Estimated by a model fitted to DFT

With ML-r2SCAN+rVV10, we obtain for a Cmcm ZrGe2 (021)/P4/mmm TiAl (101) stack a work of separation of 2.8 J/m².

Calculations on a P-3m1 Co2AlSi2 (11-20)/Pnma CaSnO3 (100) stack with ML-r2SCAN+rVV10 (remark: this method failed a lab check: work of separation) yield a work of separation of 1.7 J/m².

With ML-r2SCAN+rVV10, we obtain for a R3m BaTiO3 (11-20)/I-42d CuAlSe2 (103) stack a work of separation of 0.7 J/m².

Calculations on a P63/mmc Ti2GaC (0001)/Fm-3m ZrO2 (111) stack with ML-r2SCAN+rVV10 (remark: this method failed a lab check: work of separation) yield a work of separation of 2.5 J/m².

Calculations on a R-3m RbLuSe2 (0001)/Fm-3m PbS (111) stack with ML-r2SCAN+rVV10 yield a work of separation of 1 J/m².

Calculations on a Cmcm HfGe2 (010)/Ibam V6Si5 (010) stack with ML-r2SCAN+rVV10 yield a work of separation of 3.2 J/m².

With ML-r2SCAN+rVV10, we obtain for Pnma FeB(001) on Im-3m W(100) a work of separation of 4.6 J/m².

With ML-r2SCAN+rVV10, we obtain for I4/m Ti4O5(101) on Pa-3 PtAs2(110) (remark: this method failed a lab check: work of separation) a work of separation of 3.2 J/m².

With ML-r2SCAN+rVV10, we obtain for an Immm Na2PtO2 (011)/I4/mcm TlInSe2 (100) stack a work of separation of 0.4 J/m².

Calculations on a P6/mmm YSi2 (11-20)/I4/mmm Pt2Si (101) stack with ML-r2SCAN+rVV10 yield a work of separation of 2.8 J/m².

Calculations on a P63mc CdSe (10-10)/Fm-3m Li2Te (110) stack with ML-r2SCAN+rVV10 yield a work of separation of 0.4 J/m².

With ML-r2SCAN+rVV10, we obtain for an I4/mmm WSi2 (001)/Pmc21 ScAlN2 (010) [wurtzite (10-10)] stack (remark: this method failed a lab check: work of separation) a work of separation of 2.6 J/m².

With ML-r2SCAN+rVV10, we obtain for P4/mmm PdHg(101) on R-3m CaUO4(01-12) (remark: this method failed a lab check: work of separation) a work of separation of 0.6 J/m².

Calculations on RuAl (110) bonded to ZrSi (210) with ML-r2SCAN+rVV10 (remark: this method has passed no lab check, and failed one on pairs that react) yield a work of separation of 3.7 J/m².

Calculations on a Fd-3m MgCu2 (111)/F-43m CdS (100) stack with ML-r2SCAN+rVV10 (remark: this method failed a lab check: work of separation) yield a work of separation of 2 J/m².

Calculations on a P63/mmc Na3Sb (0001)/Cmc21 Al4CO4 (110) stack with ML-r2SCAN+rVV10 yield a work of separation of 1.1 J/m².